Surrogate-model predictions for real and hypothetical materials (not first-principles results):

Formula  Space group  Method  Zero-point energy (ZPE) [meV atom⁻¹]
triclinic Bi15ScZr8O40  P1  ML-r²SCAN+U  53.6
Y2O2(SeO3)  P21/c  ML-r2SCAN  63.8
Sr5YBi7Au3  Pmm2  ML-r2SCAN  15.1
LiBeN  P4/nmm  ML-r2SCAN  101
monoclinic Ca16Fe7CuTe8O48  P2_1/c  ML-r²SCAN+U  61.0
Na2ZnSnTeO3  Cm  ML-r²SCAN+rVV10  46.4
tetragonal Al2SeS2  I4_1md  ML-r²SCAN+rVV10  49.2
Hg2Sn2Sb3P  C2  ML-r²SCAN+rVV10  23.0
orthorhombic Cs15K8NaTl7Bi15  Ibam  ML-r²SCAN+rVV10  12.5
ThBeTe2Se  Cm  ML-r²SCAN+rVV10  31.2
orthorhombic ordered Ba1.75Sr0.25PPt8  Amm2  ML-r2SCAN  23.4
monoclinic Sc3Se2Te2  C2/m  ML-r2SCAN  27.9
K2LiPO4  Cmc21  ML-r2SCAN  75
tetragonal Ga4GeSb2Te  I-42m  ML-r²SCAN+rVV10  27.8
orthorhombic SnBrCl  Pnma  ML-r²SCAN+rVV10  20.1
tetragonal EuBi2Al4O12  I4/m  ML-r2SCAN  73.1
Ru5Pb2  Ibam  ML-r2SCAN  25.2
Zr15V3WN19  Pmma  ML-r2SCAN  64.6
CaCeP2  P63/mmc  ML-r2SCAN  34.8
trigonal Cu3MgRh2O6  P31m  ML-r2SCAN  66.0
orthorhombic YInOS2  Pbcm  ML-r2SCAN  43.4
monoclinic B2V2O7  C2/c  ML-r²SCAN+U  99
orthorhombic ordered CsSr0.75Ca0.25PdF5  Imma  ML-r²SCAN+U  39.6
trigonal Ba3CoLa2O6  P-3m1  ML-r²SCAN+U  38.2